Formula; Theory; Remark; Hole barrier from the first layer into the second [eV]
junction between PbSnO3 and NaSbO3 grown on NdGaO3(001); an ML model of a dielectric-dependent hybrid with spin–orbit coupling; this method failed a lab check; 1.54
junction between NaTa0.75Sb0.25O3 and PbHf0.25Ge0.75O3 grown on KTa0.75Sb0.25O3(001); an ML model of a dielectric-dependent hybrid with spin–orbit coupling; this method failed a lab check; -1.12
junction between BaZr0.25Ge0.75O3 and NaSbO3 grown on SrTiO3(001); an ML model of a dielectric-dependent hybrid with spin–orbit coupling; this method failed a lab check; 0.82
junction between SrZr0.75Sn0.25O3 and Ba0.5Ca0.5Zr0.25Hf0.75O3 grown on BiScO3(001); an ML model of a dielectric-dependent hybrid with spin–orbit coupling; this method failed a lab check; -0.04
junction between β-Al1.5In0.5O3 and β-AlIn0.5Ga0.5O3 grown on β-Al1.5Ga0.5O3(−201); an ML model of a dielectric-dependent hybrid with spin–orbit coupling; this method failed a lab check; -0.28
junction between Ba0.5Sr0.5Hf0.75Ti0.25O3 and Ba0.5Pb0.5Hf0.25Ti0.75O3 grown on KNbO3(001); an ML model of a dielectric-dependent hybrid with spin–orbit coupling; this method failed a lab check; -0.96
Sr0.5Pb0.5SnO3/KTa0.25Nb0.75O3 on SrTiO3(001); an ML model of a dielectric-dependent hybrid with spin–orbit coupling; this method failed a lab check; 0.74
K0.5Ag0.5NbO3/NaSbO3 on SrTiO3(001); an ML model of a dielectric-dependent hybrid with spin–orbit coupling; this method failed a lab check; 1.30
junction between Y0.5Bi0.5Al0.5Lu0.5O3 and KSbO3 grown on SrTiO3(001); an ML model of a dielectric-dependent hybrid with spin–orbit coupling; this method failed a lab check; 1.56
junction between β-Al0.25In0.5Ga1.25O3 and β-In0.25Ga1.75O3 grown on β-Ga2O3(−201); an ML model of a dielectric-dependent hybrid with spin–orbit coupling; this method failed a lab check; 0.23
junction between K0.5Na0.5Ta0.25Nb0.75O3 and KNbO3 grown on PrScO3(001); an ML model of a dielectric-dependent hybrid with spin–orbit coupling; this method failed a lab check; -0.02
junction between Ca0.5Pb0.5Zr0.25Ti0.75O3 and CaSnO3 grown on KTaO3(001); an ML model of a dielectric-dependent hybrid with spin–orbit coupling; this method failed a lab check; 1.98
junction between β-ScGaO3 and β-Al0.5Ga1.5O3 grown on β-Al1.25Ga0.75O3(001); an ML model of a dielectric-dependent hybrid with spin–orbit coupling; this method failed a lab check; 0.04
LaGaO3/PbSnO3 on CaSnO3(001); an ML model of a dielectric-dependent hybrid with spin–orbit coupling; this method failed a lab check; -0.67
AgTaO3/KTaO3 on BiAl0.25Sc0.75O3(001); an ML model of a dielectric-dependent hybrid with spin–orbit coupling; this method failed a lab check; 0.74
NaNbO3/KTaO3 on K0.5Na0.5TaO3(001); an ML model of a dielectric-dependent hybrid with spin–orbit coupling; this method failed a lab check; 0.20
junction between β-Al1.25Ga0.75O3 and β-Al0.5Ga1.5O3 grown on β-Al0.75Ga1.25O3(001); an ML model of a dielectric-dependent hybrid with spin–orbit coupling; this method failed a lab check; -0.21
junction between Ba0.5Sr0.5Zr0.25Ge0.75O3 and Sr0.5Pb0.5SnO3 grown on SrSnO3(001); an ML model of a dielectric-dependent hybrid with spin–orbit coupling; this method failed a lab check; -0.41
β-In0.25Ga1.75O3/β-Al1.5Ga0.5O3 on β-Al0.5Ga1.5O3(−201); an ML model of a dielectric-dependent hybrid with spin–orbit coupling; this method failed a lab check; 0.56
LaScO3/KTa0.25Sb0.75O3 on KTaO3(001); an ML model of a dielectric-dependent hybrid with spin–orbit coupling; this method failed a lab check; 0.50
junction between SrSn0.75Ti0.25O3 and PbTiO3 grown on Sr0.5Pb0.5TiO3(001); an ML model of a dielectric-dependent hybrid with spin–orbit coupling; this method failed a lab check; -1.61
junction between SrZr0.5Ti0.5O3 and Sr0.5Ca0.5TiO3 grown on LSAT(001); an ML model of a dielectric-dependent hybrid with spin–orbit coupling; this method failed a lab check; -0.35
junction between LaBiO3 and KNbO3 grown on NdScO3(001); an ML model of a dielectric-dependent hybrid with spin–orbit coupling; this method failed a lab check; 0.73
junction between β-Al1.5Ga0.5O3 and β-Ga2O3 grown on β-Al1.5Ga0.5O3(−201); an ML model of a dielectric-dependent hybrid with spin–orbit coupling; this method failed a lab check; -0.41
junction between LaSc0.75Y0.25O3 and BiAl0.25Sc0.75O3 grown on LaScO3(001); an ML model of a dielectric-dependent hybrid with spin–orbit coupling; this method failed a lab check; -0.89
junction between KTaO3 and KTa0.5Sb0.5O3 grown on Sr0.5Pb0.5Hf0.5Sn0.5O3(001); an ML model of a dielectric-dependent hybrid with spin–orbit coupling; this method failed a lab check; 0.32
junction between KNbO3 and SrZrO3 grown on KTaO3(001); an ML model of a dielectric-dependent hybrid with spin–orbit coupling; this method failed a lab check; 0.45
junction between SrSnO3 and LaGa0.5Sc0.5O3 grown on NdScO3(001); an ML model of a dielectric-dependent hybrid with spin–orbit coupling; this method failed a lab check; -0.66
junction between SrTiO3 and PbHfO3 grown on NaTa0.25Nb0.75O3(001); an ML model of a dielectric-dependent hybrid with spin–orbit coupling; this method failed a lab check; -0.64
β-AlGaO3/β-AlIn0.25Ga0.75O3 on β-Al1.5Ga0.5O3(001); an ML model of a dielectric-dependent hybrid with spin–orbit coupling; this method failed a lab check; -0.06
junction between K0.5Ag0.5TaO3 and SrHf0.75Sn0.25O3 grown on LaAl0.5Y0.5O3(001); an ML model of a dielectric-dependent hybrid with spin–orbit coupling; this method failed a lab check; 0.74
junction between β-Al0.75Ga1.25O3 and β-Al1.5In0.25Ga0.25O3 grown on β-In2O3(010); an ML model of a dielectric-dependent hybrid with spin–orbit coupling; this method failed a lab check; 0.26